Yes — the room-temperature ML-estimated in-plane lattice constant of Rb3Fe2As3O12 (#148) is 9.41 Å. Near room temperature, the ML-estimated lattice parameter of CuI2 (space group #142) is 7.97 Å.